Formula	Space group	System	Theory	Remark	Result
Cu3Si2Bi3	P21/c	(011) surface	ML-r2SCAN+rVV10	-	E_surf 0.60 J/m^2
MnNb2	I4/mcm, no. 140	-	ML-r2SCAN meta-GGA	-	bulk modulus 150 GPa
AuHO2	P-1, no. 2	at 300 K	ML-r2SCAN meta-GGA	-	phonon thermal conductivity of the isotopically pure crystal 19.6 W/m-K
La2O6Se	Cmcm, no. 63	Va_La[0] defect, La-rich	ML-r2SCAN meta-GGA	-	formation energy 13.92 eV
1L-SnS in contact with Ti(10-10)	-	-	ML-r2SCAN+rVV10 with HSE06 band edges	this method failed a lab check	Schottky barrier to the conduction band 0.73 eV
amorphous La2O3 deposited on InGaAs2	-	-	ML-r2SCAN with hybrid band edges	a learned potential made the glass; this method failed a lab check	electron injection barrier 2.70 eV
Ta(110) on LaB6(111) (calcium hexaboride structure)	-	-	ML-r2SCAN+rVV10	this method failed a lab check	work of separation 3.30 J/m^2
Pd(001)/polar orthorhombic hafnia-type HfO2(110) interface	-	-	ML-r2SCAN+rVV10 with HSE06 band edges	-	Schottky barrier to the conduction band 3.43 eV
MnNSn2Ti	P63/mmc, no. 194	-	ML-r2SCAN meta-GGA	without LO-TO splitting	highest-frequency Γ mode without LO–TO splitting 567 cm-1
BiS2Sc4	R-3m, no. 166	-	ML-r2SCAN meta-GGA	-	intraband plasma energy at the r2SCAN level 2.37 eV
ScO(OCl)	Pmn21	(122) surface	ML-r2SCAN meta-GGA	-	valence band maximum below the vacuum level 7.26 eV
RhF5	C2/c	(110) surface, from the bulk band edges	ML-HSE06 hybrid DFT	-	valence band maximum below the vacuum level 10.33 eV
orthorhombic BaBr2(001) grown on orthorhombic Si2N2O(110)	-	-	ML-r2SCAN+rVV10 with HSE06 band edges	-	valence band discontinuity ΔEv (positive if higher in BaBr2) -0.21 eV
tetragonal Zr2Ni(101) on top of hexagonal CaAgAs(10-10)	-	-	ML-r2SCAN+rVV10 with HSE06 band edges	this method failed a lab check	Schottky barrier to the conduction band 0.00 eV
wurtz-stannite CdCu2Se4Si	-	-	ML-r2SCAN and r2SCAN+rVV10	-	high-frequency dielectric constant 8.1
LiNiGeO4	Imma	-	ML-HSE06 hybrid DFT	-	high-frequency dielectric constant 4.49
Au2La5Pd	Pbam, no. 55	-	ML-r2SCAN meta-GGA	-	plasma frequency ωp 2.26 eV
Rh2O3(II)-type Ga2O3	-	S_O defect, in the growth that favours it most	ML-r2SCAN with HSE06 band edges	further charges may be stable	E_form (EF at midgap) 2.74 eV
C14 Os2Pr(10-13) surface	-	-	ML-RPBE	-	DFT-RPBE adsorption energy E_ads of H -0.75 eV
MoNb2Os2(2 1 1) surface	I4/mmm, no. 139	-	ML-r2SCAN meta-GGA	-	E_surf 2.88 J/m^2
Cs2ZnTe2	P42/mcm	(001) surface	ML-r2SCAN meta-GGA	-	valence band maximum below the vacuum level 3.11 eV
Na4Bi3TaCl12	R-3	-	ML-r2SCAN meta-GGA	-	predicted VBM–CBM gap 1.02 eV
Sc	P63/mmc, no. 194	dilute Cu solute	ML-r2SCAN meta-GGA	-	solution energy relative to the elemental solute 0.23 eV
Sr4Li6Zn4PdAu2	R-3m	(11-20) surface	ML-r2SCAN meta-GGA	-	work function Φ 2.73 eV